Machine-learning estimates, not calculations

According to surrogate r²SCAN, diffusion of the I_Co-V_Co complex in hcp Co has a migration barrier of 1.03 eV.

At the ML-r²SCAN level, migration of the He interstitial in zincblende InP (charge state 0) shows a migration barrier of 0.84 eV.

According to ML-estimated HSE, the (C_Zr + V_O) complex in m-ZrO₂ (remark: shallow levels aren't counted) has a transition level ε(1-/2-) measured from the VBM of 4.17 eV.

At the surrogate HSE level, the (Li_Al + Feᵢ) complex in wurtzite AlN in P6₃mc shows a binding energy ((Li_Al–Feᵢ)²⁺ formed from Li_Al⁰ + Feᵢ²⁺, positive means attraction) of 2.74 eV.

According to estimated HSE, the (Sb_Zn + Sb_Zn) complex in sphalerite (ZnS) has a binding energy (neutral pair from neutral constituents, positive means attraction) of 0.66 eV.

According to ML-HSE, a vacancy of Hf next to interstitial Co in HfSiO4 in I41/amd (remark: shallow levels aren't counted) has a transition level ε(1+/0) measured from the VBM of 1.59 eV.

According to estimated HSE, the (Si_Zn + Nᵢ) complex in wurtzite ZnO has a binding energy (E_F at the VBM, positive means attraction) of -1.16 eV.

According to estimated r²SCAN, migration of the Au interstitial in zincblende ZnSe (charge state -1) has a migration barrier of 0.75 eV.